Machine-learning estimates, not calculations

formula, method, remark, work of separation per unit area [J/m^2]
AgLaOS(001) with a MgB2(10-11) overlayer, ML-predicted r2SCAN+rVV10, this method failed a lab check: work of separation, 1.5